Estimates for ideal, clean interfaces

Crystal; Theory; Remark; Result
MgAg (111)/lead iodide (0001) [4H polytype]; estimated r²SCAN+rVV10; this method failed a lab check: work of separation; separation work 0.32 J m-2
interface between iridium (001) and antimony trioxide (100) (valentinite type); estimated r²SCAN+rVV10; this method failed a lab check: a work of adhesion's change between two substrates; ideal work of separation (W_sep) 1.04 J m-2
cobalt monosilicide (111)/LiPd (10-10); estimated r²SCAN+rVV10; -; separation work 3.25 J m-2
C2/m CuAl(10-1) on Cmcm CrB(111); estimated r²SCAN+rVV10; -; separation work 3.02 J m-2
PrHg (110)/dysprosium oxide (110); estimated r²SCAN+rVV10; this method failed a lab check: work of separation; separation work 1.87 J m-2
monoclinic molybdenum dioxide (100)/strontium orthovanadate (0001); estimated r²SCAN+rVV10; this method failed a lab check: work of separation; separation work 1.17 J m-2
hafnium dodecaboride (100)/HfW₂ (100); estimated r²SCAN+rVV10; -; separation work 5.99 J m-2
tetragonal barium titanate (110)/SrZnF₄ (001); estimated r²SCAN+rVV10; -; separation work 1.16 J m-2
aluminum (100)/iridium trifluoride (01-12); estimated r²SCAN+rVV10; this method failed a lab check: work of separation; separation work 2.26 J m-2
LaRh (001)/silver subfluoride (10-10); estimated r²SCAN+rVV10; -; separation work 2.94 J m-2
VTc (110)/trigonal lanthanum oxide (0001); estimated r²SCAN+rVV10; this method failed a lab check: work of separation; separation work 1.69 J m-2
TbZn (111)/iridium monosilicide (101); estimated r²SCAN+rVV10; -; separation work 3.28 J m-2
TiRe (100)/scandium trialuminide (100); estimated r²SCAN+rVV10; -; separation work 4.48 J m-2
Ti₃B₄ (001)/tetraindium tritelluride (010); estimated r²SCAN+rVV10; this method failed a lab check: work of separation; separation work 1.07 J m-2
Mo₃Ge (100)/calcium sulfate (010); estimated r²SCAN+rVV10; this method failed a lab check: work of separation; separation work 0.71 J m-2
RbDyO₂ (10-14)/wurtzite copper(I) iodide (11-20); estimated r²SCAN+rVV10; -; separation work 0.56 J m-2